Output of a DFT surrogate (not first-principles results)

HfCuSb2 (P4/nmm) by ML-PBEsol+SOC → ρ(300 K) 28 μΩ-cm
CeThBe4Ge4 (P4/mmm) by ML-r²SCAN → ρ(300 K) 30 μΩ-cm
digallium selenide (Ga2Se) (I41/amd) by ML-r²SCAN → ρ(300 K) 50 μΩ-cm
MgNi3Hg2 (P6422) by ML-r²SCAN → ρ(300 K) 17 μΩ-cm
LaAu2Nb2 (I4/mmm) by ML-r²SCAN → ρ(300 K) 40 μΩ-cm
Hf3Sc4Co2Ge6B2 (R3m) by ML-r²SCAN → ρ(300 K) 73 μΩ-cm
HfNi3 (C2221) by ML-r²SCAN → ρ(300 K) 23 μΩ-cm
FeRh5Ga4 (P4/mmm) by ML-GGA-PBEsol → ρ(300 K) 15 μΩ-cm
NaGe12Pd6Au3 (Pbam) by ML-r²SCAN → ρ(300 K) 48 μΩ-cm
Hf6NpGa (P1) by ML-r²SCAN → ρ(300 K) 130 μΩ-cm
Dy2Ni2Sr (P4/mbm) by ML-r²SCAN → ρ(300 K) 52 μΩ-cm
GeSi3N4 (Pm-3m) by ML-r²SCAN → ρ(300 K) 17 μΩ-cm
Sr7Co14Ge16Pd2Se (I4/mmm) by ML-GGA-PBEsol → ρ(300 K) 29 μΩ-cm
Ti8RhN3F3 (Pm-3m) by ML-GGA-PBEsol → ρ(300 K) 60 μΩ-cm
Gd2Ni3Si (P63/mmc) by ML-PBEsol+SOC → ρ(300 K) 52 μΩ-cm
Zr4TiBi (C2/c) by ML-r²SCAN → ρ(300 K) 153 μΩ-cm
gadolinium nickel borocarbide (GdNi2B2C) (I4/mmm) by ML-GGA-PBEsol → ρ(300 K) 23 μΩ-cm
AgTl (Pm-3m) by ML-r²SCAN → ρ(300 K) 12 μΩ-cm
Zr6ON5 (C2/m) by ML-r²SCAN → ρ(300 K) 31 μΩ-cm
Sc2Ir3Au (Cmmm) by ML-r²SCAN → ρ(300 K) 10 μΩ-cm
YbC6F (P312) by ML-r²SCAN → ρ(300 K) 14 μΩ-cm
Nb4P3N (P63/mmc) by ML-r²SCAN → ρ(300 K) 37 μΩ-cm
YPaC2 (R-3m) by ML-r²SCAN → ρ(300 K) 61 μΩ-cm
In7Al (Im-3m) by ML-GGA-PBEsol → ρ(300 K) 10 μΩ-cm